Estimates, from a fitted model

# ML-estimated thermal conductivity [W/(cm K)]
Zn2InRuO6: 0.0376
EuPBr6: 0.0082
CeIn3B4O12: 0.0443
Ga2CaTe3: 0.0168
Hf2NiP: 0.151
Ca2EuAs2 (No. 164): 0.0308
BeAl1.9Cr0.1O4: 0.185
Mn6SiS8: 0.0201
SrAg2SnSe4: 0.00494
NbAs2S6: 0.0215
Ir0.6432Cr0.0268S2: 0.093
MnTeH2O4: 0.0148
bismuth phosphide: 0.077
AgHo3S5: 0.0155
Cs3.2K0.8PbCl6: 0.00323
Na3SiInCdP4: 0.0180
BeAl1.982Cu0.018O4: 0.320
Sr9Tl38 (P63/mmc): 0.194
MgTiSe3: 0.0122
Rb2Fe2O3 (Pnma): 0.0207
BeAl1.92Cr0.08O4: 0.203
NiSiS: 0.085
Mg2Ge0.31Si0.69: 0.0399
InBiSCl2: 0.0070